Rough figures, taken from calculations and perturbed at random.

The value we adopt for the approximate r2SCAN binding energy (positive if they attract) (C_N(-1) + F_N(+2) → C_N–F_N(+1)) of C on N's site next to F on N's site in wurtzite GaN (P63mc) is about 0.5 eV.
We report the approximate HSE06 binding energy (positive if they attract) (between neutral defects) for a Ti-on-Si substitution complexed with a Ge-on-Si substitution in 4H-silicon carbide (P63mc, no. 186) as about 0.24 eV.
[approximate r²SCAN (Ansatz, unrelaxed)] The segregation energy from the bulk for the In-on-Ge defect in atomic layer 2 (site 3, next to 2 Ge and 2 Si atoms) of the Si0.5Ge0.5/amorphous Ti0.50(Si,Ge)0.50 junction, sample 1 is -0.9 eV.
In approximate r²SCAN (VASP, on a learned potential's structure, cutoff ev: 450, mesh ang: 32, semicore: True), the segregation energy per defect associated with a Σ9(114) grain boundary in W with Si in hole 1 and C in hole 3 is about -1.70 eV.
The approximate r²SCAN+rVV10 value of the work of separation for gold(001) on a tetragonal zirconia-structured zirconia(001) substrate (remark: this method failed a lab check: a work of adhesion's change between two substrates) is about 0.5 J/m².
Next is N on O's site next to interstitial H in anatase TiO2 (I41/amd) (remark: the host may rearrange around N_O–H_i(+8); N_O–H_i(+8) may not be converged; N_O–H_i(+6) may not be converged), where approximate HSE06 puts the transition level below conduction band (+8/+6) at 2.26 eV.
For Se on a lattice site complexed with Sb on a lattice site in silicon (Si), approximate HSE06 gives the binding energy (positive if they attract) (between neutral defects) as 0.7 eV.
Checked the approximate r²SCAN with HSE06 band edges electron barrier for the HfPt3/6H-SiC(000-1) interface (remark: this method failed its lab check) and got about 0.88 eV.
Our approximate HSE06 estimate of the metastable transition level above valence band (-1/-2) for N on Se's site next to a vacancy of Zn in zinc-blende ZnSe (F-43m) (remark: N_Se–v_Zn can rearrange into a lower defect) is 0.61 eV.
With approximate PBE0, the transition level above valence band (0/-1) for interstitial H complexed with a missing Hf atom in ordered Hf0.5Zr0.5O2 (Pc, no. 7, long-range-ordered alloy) (remark: the host may rearrange around v_Hf–H_i(0)) is 2.2 eV.
According to approximate r²SCAN with HSE06 band edges, the hole barrier for the ZrPd3/zinc sulfide (001) interface (remark: this method failed its lab check) equals 2.4 eV.
Approximate HSE06 predicts the transition level below conduction band (+1/0) for Au on Si's site next to B on Si's site in diamond cubic Si (Fd-3m) to be about 1.1 eV.
The approximate r2SCAN functional places the lowest energy found relative to the nearest pair (charge -2, 3.47 Å apart) for a C-on-N substitution complexed with an Al-on-Si substitution in disilicon dinitride oxide (Si2N2O) (Cmc21, no. 36) at about -0.7 eV.
Entry for Cmce P(010) on Fm-3m HoN(100) (remark: 4f levels left out): approximate r²SCAN+rVV10 with HSE06 band edges conduction offset (film less substrate) = about -0.81 eV.
The approximate r2SCAN prediction for the transition level above valence band (+2/+1) of interstitial F complexed with a W-on-In substitution in IGZO (InGaZnO4) (P2/m, no. 10, long-range-ordered alloy) is 1.59 eV.
